Estimates for ideal, clean interfaces

| Formula | Functional | Remark | Work of interfacial separation [J m-2] |
|---|---|---|---|
| LuTaO₄(010) [P2/c] covered by YSi₂(103) [I4₁/amd] | ML-r²SCAN+rVV10 | this method failed a lab check: work of separation | 0.59 |
| MgAu(100) [Pm3̄m] covered by Cu(111) [Fm3̄m] | ML-r²SCAN+rVV10 | - | 2.6 |
| Ba₂ZrS₄(001) [I4/mmm] covered by AlB₂(0001) [P6/mmm] | ML-r²SCAN+rVV10 | this method failed a lab check: work of separation | 0.81 |
| AlSb(110) [F4̄3m] covered by SrV₂O₆(001) [Pnma] | ML-r²SCAN+rVV10 | - | 0.56 |
| RuGa₂(010) [Fddd] covered by SiO₂(101̄0) [P3₂21] | ML-r²SCAN+rVV10 | - | 2.11 |
| Bi₂Al₄O₉(010) [Pbam] covered by MoC(112̄0) [P6̄m2] | ML-r²SCAN+rVV10 | this method failed a lab check: work of separation | 1.19 |
| I4/mmm TiAl3(001) on Pnma Ni2Ge(001) | ML-r²SCAN+rVV10 | - | 4.26 |
| YAlO₃(110) [Pnma] covered by Ti₂AlC(0001) [P6₃/mmc] | ML-r²SCAN+rVV10 | this method failed a lab check: work of separation | 2.46 |